Estimates for ideal, clean interfaces

According to ML-estimated r²SCAN+rVV10, NiGe(001) [Pnma] on YGa₂(101̄1) [P6/mmm] has a work of separation of 2.24 J/m².

At the ML-estimated r²SCAN+rVV10 level, Fm-3m SrCl2(111) on R-3m RbLaSe2(10-14) shows a work of separation of 0.35 J/m².

According to ML-estimated r²SCAN+rVV10, Pbam Y4C5(010) on Im-3m K(100) has a work of separation of 0.79 J/m².

According to ML-estimated r²SCAN+rVV10, P-31c Ti3O(10-10) on I4/mmm In(001) has a work of separation of 2.45 J/m².

According to ML-estimated r²SCAN+rVV10, YAg(100) [Pm3̄m] on TiH₂(101) [I4/mmm] has a work of separation of 2.05 J/m².

According to ML-estimated r²SCAN+rVV10, HoMg(110) [Pm3̄m] on SrF₂(111) [Fm3̄m] (remark: this method failed a lab check: work of separation) has a work of separation of 0.61 J/m².

At the ML-estimated r²SCAN+rVV10 level, ThNi₂(0001) [P6/mmm] on Na(100) [Im3̄m] shows a work of separation of 1.56 J/m².

At the ML-estimated r²SCAN+rVV10 level, IrGe₄(0001) [P3₁21] on Cu(110) [Fm3̄m] shows a work of separation of 2.61 J/m².

At the ML-estimated r²SCAN+rVV10 level, I4/mmm In(001) on I4/mmm HfH2(112) shows a work of separation of 1.68 J/m².

According to ML-estimated r²SCAN+rVV10, WSi₂(001) [I4/mmm] on NbAs₂(001) [C2/m] has a work of separation of 3.64 J/m².

At the ML-estimated r²SCAN+rVV10 level, TiIr₃(100) [Pm3̄m] on CaSnO₃(101̄4) [R3̄] (remark: this method failed a lab check: work of separation) shows a work of separation of 2.66 J/m².

At the ML-estimated r²SCAN+rVV10 level, LiZnN(110) [F4̄3m] on SiO₂(101̄1) [P3₂21] shows a work of separation of 2.03 J/m².

According to ML-estimated r²SCAN+rVV10, Cmcm TiSi2(010) on R-3m NaTmS2(10-14) (remark: this method failed a lab check: work of separation) has a work of separation of 1.39 J/m².

At the ML-estimated r²SCAN+rVV10 level, LiCl(100) [Fm3̄m] on AgYTe₂(001) [P4̄2₁m] shows a work of separation of 0.37 J/m².

According to ML-estimated r²SCAN+rVV10, Mg(0001) on top of tetragonal zirconia-structured HfO₂(001) (remark: this method failed a lab check: a work of adhesion's change between two substrates) has a work of separation of 0.88 J/m².

At the ML-estimated r²SCAN+rVV10 level, NiAl(110) on Ti-ended CaTiO3(010) (orthorhombic perovskite structure) (remark: this method failed a lab check: a work of adhesion's change between two substrates) shows a work of separation of 1.11 J/m².